{"compound": "non-crystalline indium-silicon-sulfur (7 at.% In, 11 at.% Si and 82 at.% S)", "method": "ML-r2SCAN+rVV10", "remark": "a learned potential made the glass", "mean coordination number": 2.4}
{"compound": "amorphous zirconium-aluminum-boron (58 at.% Zr, 21 at.% Al and 21 at.% B)", "method": "ML-r²SCAN", "remark": "a learned potential made the glass", "mean coordination number": 11.5}
{"compound": "non-crystalline hafnium-nitrogen (59 at.% Hf and 41 at.% N, 2.385 g/cm3)", "method": "ML-r2SCAN+rVV10", "remark": "a learned potential made the glass; the potential biases the coordination", "mean coordination number": 6.6}
{"compound": "non-crystalline SiBN0.564 (2.607 g/cm3)", "method": "ML-r2SCAN+rVV10", "remark": "a learned potential made the glass; the potential biases the coordination", "mean coordination number": 4.1}
{"compound": "amorphous titanium-zirconium-silicon (74 at.% Ti, 7 at.% Zr and 19 at.% Si)", "method": "ML-r²SCAN", "remark": "a learned potential made the glass", "mean coordination number": 12.0}
{"compound": "amorphous Si61C35H4 at 1.514 g/cm³", "method": "ML-r2SCAN+rVV10", "remark": "a learned potential made the glass; the potential biases the coordination", "mean coordination number": 3.8}
{"compound": "amorphous As30P11Ba36Se23", "method": "ML-r2SCAN+rVV10", "remark": "a learned potential made the glass", "mean coordination number": 4.8}
{"compound": "non-crystalline barium-silicon-selenium (26 at.% Ba, 9 at.% Si and 65 at.% Se)", "method": "ML-r2SCAN+rVV10", "remark": "a learned potential made the glass", "mean coordination number": 3.9}